Learned estimates of DFT results for known or invented materials.

| formula | space group | functional | result |
|---|---|---|---|
| Sr5Ta2SnN8 | R-3m | ML-DFT-r2SCAN | clamped-ion dielectric permittivity ε(∞) 5.69 |
| Cs3GeF7 | P4/mbm | ML-DFT-HSE06 | clamped-ion dielectric permittivity ε(∞) 2.15 |
| SnTi₂O₆ | P2/c, monoclinic | ML-DFT-r2SCAN | clamped-ion dielectric permittivity ε(∞) 5.63 |
| Ta₄Ca₆SrRaO₁₈ | P3̄m1, trigonal | ML-DFT-r2SCAN | high-frequency dielectric constant ε_∞ (r2SCAN) 3.75 |
| Bi₂Ga₂ZnBeSrS₉ | R3c, rhombohedral | ML-r²SCAN and r²SCAN+rVV10 | clamped-ion dielectric permittivity ε(∞) 6.72 |
| RaBOF₃ | P2₁/c, monoclinic | ML-DFT-r2SCAN | clamped-ion dielectric permittivity ε(∞) 2.47 |
| Al₄NiZnO₈ | P4̄m2, tetragonal | ML-r²SCAN+U and HSE06 | clamped-ion dielectric permittivity ε(∞) 3.21 |
| NaHZrO₃ | C2/c, monoclinic | ML-DFT-r2SCAN | high-frequency dielectric constant ε_∞ (r2SCAN) 3.21 |
| Sr5Cr4SnF23 | P1 | ML-DFT-HSE06 | clamped-ion dielectric permittivity ε(∞) 2.32 |
| Ga₆Mg₅O₁₄ | C2/m, monoclinic | ML-r²SCAN+U and PBEsol+U | clamped-ion dielectric permittivity ε(∞) 3.51 |
| RuSnBaO₅ | R3̄m, rhombohedral | ML-DFT-r2SCAN | clamped-ion dielectric permittivity ε(∞) 5.65 |
| AgBaP | P6₃/mmc, hexagonal | ML-DFT-HSE06 | clamped-ion dielectric permittivity ε(∞) 9.9 |
| MnRbAtO₆ | P2, monoclinic | ML-DFT-HSE06 | clamped-ion dielectric permittivity ε(∞) 4.03 |
| MnRbSb | P1̄, triclinic | ML-DFT-HSE06 | clamped-ion dielectric permittivity ε(∞) 6.86 |
| Nd2MgHfO6 | P21/c | ML-DFT-HSE06 | clamped-ion dielectric permittivity ε(∞) 4.00 |
| TiNBr (titanium nitride bromide) | Pmmn, orthorhombic | ML-DFT-HSE06 | clamped-ion dielectric permittivity ε(∞) 6.79 |
| Bi₂GeSe₅ | Cmc2₁, orthorhombic | ML-DFT-r2SCAN | high-frequency dielectric constant ε_∞ (r2SCAN) 11.2 |
| AlBeAgTe₃ | Cm, monoclinic | ML-DFT-r2SCAN | high-frequency dielectric constant ε_∞ (r2SCAN) 7.57 |
| TaCu₃Te₂S₂ | Cmm2, orthorhombic | ML-DFT-HSE06 | clamped-ion dielectric permittivity ε(∞) 6.60 |
| AlAg₅S₄ | P2₁2₁2₁, orthorhombic | ML-DFT-r2SCAN | clamped-ion dielectric permittivity ε(∞) 7.48 |
| Ca₂GeAs₂ | Fmm2, orthorhombic | ML-r²SCAN and r²SCAN+rVV10 | clamped-ion dielectric permittivity ε(∞) 12.6 |
| Ti₃Na₂Cl₈ | C2/m, monoclinic | ML-r²SCAN+U and HSE06 | clamped-ion dielectric permittivity ε(∞) 2.84 |
| CaGe(AsO4)2 | C2/c | ML-DFT-r2SCAN | clamped-ion dielectric permittivity ε(∞) 3.24 |
| weberite-type TaDy₃O₇ | C222₁, orthorhombic | ML-r²SCAN0 | clamped-ion dielectric permittivity ε(∞) 3.73 |
| La₂SeS₂ | P3̄m1, trigonal | ML-r²SCAN and r²SCAN+rVV10 | clamped-ion dielectric permittivity ε(∞) 6.30 |
| SrCaLu2O5 | P21/m | ML-DFT-HSE06 | clamped-ion dielectric permittivity ε(∞) 3.63 |
| InKCs₂F₆ | Fm3̄m, cubic | ML-DFT-HSE06 | clamped-ion dielectric permittivity ε(∞) 2.13 |
| NaLa4GaS8 | I-4 | ML-DFT-r2SCAN | high-frequency dielectric constant ε_∞ (r2SCAN) 6.50 |
| Sn₂GeS₆ | C2, monoclinic | ML-DFT-HSE06 | clamped-ion dielectric permittivity ε(∞) 5.31 |
| MoTiRbKS₄ | P4₃, tetragonal | ML-r²SCAN and r²SCAN+rVV10 | clamped-ion dielectric permittivity ε(∞) 7.54 |
| Ca5Nb4O15 | P-3c1 | ML-DFT-r2SCAN | high-frequency dielectric constant ε_∞ (r2SCAN) 4.59 |
| SnSr₂S₄ | P2₁/m, monoclinic | ML-DFT-r2SCAN | high-frequency dielectric constant ε_∞ (r2SCAN) 4.82 |